* orthorhombic NiCo₁₃AsP₄ in Pca2₁, No. 29: ML-r2SCAN meta-GGA density of states at the Fermi level 0.506 per eV per atom
* triclinic Zn₃Ca₃Si₄H₄O₁₆ in P1, No. 1: ML-r2SCAN meta-GGA minimal lattice thermal conductivity (k_min) 1.47 W/(m K)
* trigonal PtTcK₂Cs₂Cl₁₂ in P3̄, No. 147: ML-r2SCAN+rVV10 shifted to the HSE06 gap Abbe value 14.8
* monoclinic aluminum chromium molybdenum oxide AlCrMo₂O₈ in P2/c, No. 13: ML-r2SCAN+U shifted to the HSE06 gap Δn at 589 nm 0.42
* triclinic ordered AcLa₂AlSe₄.₅S₁.₅ in P1̄, No. 2: ML-r2SCAN+SOC r²SCAN bandgap including SOC 2.06 eV
* monoclinic Sn₅As₅Br₃ in C2/m, No. 12: ML-r2SCAN+rVV10 average volume per atom 28.5 Å³/atom
* amorphous B36P28Sn19Zr17 oxide: ML-r2SCAN+rVV10 (remark: a learned potential made the glass) mean coordination of the cations 4.39
* trigonal Pt-Au-Zn compound PtAu₃Zn₂ in P3̄m1, No. 164: ML-r2SCAN meta-GGA ε2^inter(1.5 eV) 10.6